Predictions of a model fitted to DFT for materials that may not exist.

ML-DFT (r2SCAN) run on AlN(0001)–Hf₃Si₂ interface finished: interface energy = 2.2 J/m²
ML-DFT (r2SCAN) run on AlGaN₂(0001)–Hf₃Si₂ interface finished: interface energy = 0.1 J/m²
ML-DFT (r2SCAN) run on ZnSe(110)–TaB₂ interface finished: interface energy = 1.2 J/m²
ML-DFT (r2SCAN) run on HfSi on AlN(000-1) finished: interface energy = 2.3 J/m²
ML-DFT (r2SCAN) run on CuAl2 on BAs(110) finished: interface energy = 1.1 J/m²
ML-DFT (r2SCAN) run on TaNi3 on GaN(000-1) finished: interface energy = 2.0 J/m²
ML-DFT (r2SCAN) run on BP(110)–PdZn interface finished: interface energy = 1.9 J/m²
ML-DFT (r2SCAN) run on AlGaN₂(0001̄)–Mo₃Si interface finished: interface energy = 1.7 J/m²
ML-DFT (r2SCAN) run on AlN(101̄0)–SrSi interface finished: interface energy = 1.7 J/m²
ML-DFT (r2SCAN) run on ZnO(101̄0)–LaS interface finished: interface energy = -1.6 J/m²
ML-DFT (r2SCAN) run on InP(110)–NbH₂ interface finished: interface energy = 0.9 J/m²
ML-DFT (r2SCAN) run on GaN(0001)–Pt₂Si interface finished: interface energy = 1.3 J/m²
ML-DFT (r2SCAN) run on ZnS(110)–Pd₂B interface finished: interface energy = 1.0 J/m²
ML-DFT (r2SCAN) run on C49-TiSi2 on AlGaAs2(001) finished: interface energy = 0.8 J/m²
ML-DFT (r2SCAN) run on BeTe(001)–Er interface finished: interface energy = -1.4 J/m²
ML-DFT (r2SCAN) run on BP(001)–LaRh₃ interface finished: interface energy = 0.1 J/m²
ML-DFT (r2SCAN) run on Nb3Sn on CdSe(0001) finished: interface energy = 0.3 J/m²
ML-DFT (r2SCAN) run on AlN(101̄0)–CoGa interface finished: interface energy = 2.0 J/m²
ML-DFT (r2SCAN) run on GaN(101̄0)–Nb₃Pt interface finished: interface energy = 1.3 J/m²
ML-DFT (r2SCAN) run on Ga₂AsSb(001)–Rh₂Si interface finished: interface energy = 0.8 J/m²
ML-DFT (r2SCAN) run on Si(111)–ScIn₃ interface, with segregated Li finished: interface energy = 0.4 J/m²
ML-DFT (r2SCAN) run on Ti3Cu4 on InGaP2(001) finished: interface energy = -0.8 J/m²
ML-DFT (r2SCAN) run on TiIr3 on O-terminated diamond(001) finished: interface energy = -2.1 J/m²
ML-DFT (r2SCAN) run on InAs(001)–ZrPt₃ interface finished: interface energy = 1.0 J/m²